InGa2F9 [P321] was studied in ML-r2SCAN meta-GGA, where its maximum phonon gap width Δω_max equals 31 cm-1.